Compound & Symmetry & Theory & DOS(E$_F$) [per eV per atom] \\
\hline
Ge2 Mg1 Zr1 & No. 71 & ML-r²SCAN & 0.330 \\